Estimates for ideal, clean interfaces

According to ML-estimated r²SCAN+rVV10, I4/mmm Sr2TiO4(001) with an I4/mcm Cr5B3(101) overlayer (remark: this method failed a lab check: work of separation) has an interface separation energy of 1.59 J/m^2.